LaBi4Te3Mo3Rh in C2/m by ML-DFT (r2SCAN) -> plasma energy ħω_p (r2SCAN) 1.8 eV
MoNi4/cadmium sulfide (0001) stack by ML-DFT (r2SCAN) -> interface energy 0.9 J/m²